formula & symmetry & theory & bulk elastic modulus [GPa] \\
\hline
C$_2$N$_4$NbTa$_3$W$_2$ & Amm2 & ML-r2SCAN & 360 \\
K2Ba2Sr2TeS4 & P-1 & ML-r2SCAN & 33.4 \\
ScCoNiAl & F-43m & ML-r2SCAN & 135 \\
Pd$_2$Te$_2$Zr & R$\bar{3}$m & ML-r2SCAN & 65 \\
Li3AlAg2B2S7 & P-1 & ML-r²SCAN+rVV10 & 44.0 \\
Al$_4$Co$_{12}$GaGe$_9$Ti & P$\bar{3}$m1 & ML-r2SCAN & 177 \\
KGe2Pb5Sb & R3m & ML-r²SCAN+rVV10 & 29.6 \\
Ga$_2$GdLi$_3$O$_6$ & P2$_1$/c & ML-r2SCAN & 91 \\
Ag$_2$NiO$_4$Ti & P6$_3$/m & ML-r2SCAN & 142 \\
AlBe$_2$NS$_2$ & R3m & ML-r2SCAN & 125 \\
AlNa$_4$Nb$_2$O$_{11}$Ru & I$\bar{4}$m2 & ML-r2SCAN & 160 \\
Ga$_6$Gd$_2$Ru$_3$Yb & P312 & ML-r2SCAN & 110 \\
As$_3$Nb$_4$Zn & P6$_3$/mmc & ML-r2SCAN & 163 \\
Ni3Pd5 & Amm2 & ML-r2SCAN & 182 \\
Al$_2$H$_{15}$Sc$_6$ & Imm2 & ML-r2SCAN & 94 \\
Ag$_2$O$_4$Zn$_3$ & Pmmm & ML-r2SCAN & 118 \\
AgBeO$_8$S$_2$ & P$\bar{1}$ & ML-r2SCAN & 36.5 \\
mu-Nb$_7$Ni$_6$ & - & ML-r2SCAN & 209 \\
Ca$_3$Hf$_2$O$_8$Zn & C2/c & ML-r²SCAN+U & 127 \\
Sr2V3AsO12 & P21/m & ML-r2SCAN & 74 \\
La10AmGa5I3Br4 & I4/mcm & ML-r²SCAN+rVV10 & 42.4 \\
H$_3$NaPt & Cmcm & ML-r2SCAN & 44.8 \\
Si$_2$Y & P6$_2$22 & ML-r²SCAN+rVV10 & 90 \\
Li$_4$S$_2$Si$_2$Sr & P$\bar{3}$m1 & ML-r2SCAN & 48.4 \\
Co$_6$Sn$_5$ & C2/c & ML-r2SCAN & 117 \\
ErThFe$_8$Ge$_4$ & P4$_2$/mnm & ML-r2SCAN & 125 \\
LiTiTe & I4 & ML-r2SCAN & 42.4 \\
GeLa$_2$Se & Pmmn & ML-r²SCAN+rVV10 & 64 \\
Co$_{16}$Cr$_7$Si$_8$Ti & Fm$\bar{3}$m & ML-r2SCAN & 242 \\
Zn3In8FeSn2Ge2As16 & R3m & ML-r²SCAN+rVV10 & 62 \\
As$_3$In$_3$S$_3$SeTi$_2$ & P$\bar{6}$ & ML-r²SCAN+D4 & 37.9 \\
GeSe$_{10}$Sn$_4$ & R$\bar{3}$m & ML-r²SCAN+rVV10 & 34.0 \\